Estimates from a network trained on simulations:

[ML-DD-r2SCANH with spin-orbit coupling] SnCuTb3S7 (P63, No. 173) (remark: 4f levels left out): estimated band gap = 2.76 eV
[ML-DFT-HSE06] NiCo4Nb9Hf4Ge2 (I422, No. 97): estimated band gap = 0.00 eV
[ML-DFT-HSE06] In2Au2Li (P21/m, No. 11): estimated band gap = 0.00 eV
[ML-DFT-HSE06] Sc3LiO3N (Pm-3m, No. 221): estimated band gap = 0.00 eV
[ML-DFT-HSE06] MnCr2N3 (C2/m): estimated band gap = 0.41 eV
[ML-G0W0 with spin-orbit coupling] zinc metasilicate (ZnSiO3) (Pbca, No. 61): estimated band gap = 6.71 eV
[ML-DFT-HSE06] BaAc2H8 (Immm): estimated band gap = 2.54 eV
[ML-DFT-HSE06] BaMnTaN3 (Pnma): estimated band gap = 2.05 eV
[ML-DFT-HSE06] Mg2V2Cr13Si24W (P-1): estimated band gap = 0.04 eV
[ML-DFT-HSE06] ScCoCsSe3 (P1, No. 1): estimated band gap = 2.23 eV
[ML-DFT-HSE06] LiK2GaAs2 (Ibam): estimated band gap = 1.75 eV
[ML-DFT-HSE06] Sr9Y6Sb15Au10 (P-43m, No. 215): estimated band gap = 0.00 eV
[ML-HSEsol] ordered AgIn0.125Al0.875TeS (P1, No. 1): estimated band gap = 2.06 eV
[ML-DFT-HSE06] CdGeSb4P4S14 (P-3m1): estimated band gap = 1.70 eV
[ML-DFT-HSE06] MoSc22YTe24S24 (P1, No. 1): estimated band gap = 1.16 eV
[ML-DFT-HSE06] C6H10GdN3S11Ru2 (C2/c): estimated band gap = 2.67 eV
[ML-DFT-HSE06] Zr31SbO64 (I-4m2, No. 119): estimated band gap = 2.22 eV
[ML-DFT-HSE06] BiHgCuTeS2 (C2/m, No. 12): estimated band gap = 0.85 eV
[ML-DFT-HSE06] SnAlBe4B5O14 (Pnma, No. 62): estimated band gap = 5.28 eV
[ML-DFT-HSE06] SbSF9 (R-3m): estimated band gap = 5.84 eV
[ML-DFT-HSE06] Na2TcIF5 (P4122): estimated band gap = 3.37 eV
[ML-DFT-HSE06] Fe2VRb4K2Cl14 (R-3c, No. 167): estimated band gap = 2.04 eV
[ML-DFT-HSE06] YSmCs2S4 (Pm, No. 6) (remark: 4f levels left out): estimated band gap = 3.01 eV
[ML-DFT-HSE06] ReCd7Hg8Te8S8 (P1, No. 1): estimated band gap = 0.24 eV